Surrogate-model predictions (not simulated directly)

Calculations on the (031) Hf5Si4 surface in Pnma with ML-DFT-r2SCAN yield an E_surf of 2.07 J/m2.